| Compound | Symmetry | Functional | Remark | Result |
|---|---|---|---|---|
| triclinic Rh2MgCaO5 | P-1, no. 2 | ML-r2SCAN | - | B_0 153 GPa |
| amorphous Si0.71Zr0.17H0.12 (mass density 2.249 g cm⁻³) | - | ML-r2SCAN+rVV10 | a learned potential made the glass | modulus of elasticity in tension 108 GPa |
| LaMgPd4Sn2 | R-3m | ML-r2SCAN | - | free-carrier plasma frequency 5.08 eV |
| Zr2MgC3 | P63/mmc | ML-r2SCAN | - | shear modulus μ 106 GPa |
| tetragonal KSc3Sr4 | I4/mmm, no. 139 | ML-r2SCAN | - | estimated energy band gap 0.00 eV |
| orthorhombic MgLiAs(001) | Pbca, no. 61 | ML-r2SCAN | - | E_vac − E_VBM 4.02 eV |
| amorphous Ge57S28Te15 | - | ML-r2SCAN+rVV10 | a learned potential made the glass | modulus of elasticity in tension 40.1 GPa |
| hexagonal W4Ag6Hf9Ba2Rb | P6_3/mmc, no. 194 | ML-r2SCAN | - | shear modulus μ 24.9 GPa |
| orthorhombic cadmium pyrovanadate | Cmm2, no. 35 | ML-r2SCAN | - | orientation-averaged linear expansion coefficient α(300 K) 5.6 10⁻⁶/K |
| trigonal SnPt2Sr6 | P-31m, no. 162 | ML-r2SCAN | - | free-carrier plasma frequency 1.90 eV |
| K2NaAg6Sb3Se12 | P-1 | ML-r2SCAN+rVV10 | - | B_0 26.2 GPa |
| monoclinic Co2Mg3Sm4 | P2/m, no. 10 | ML-r2SCAN | - | B_0 42.6 GPa |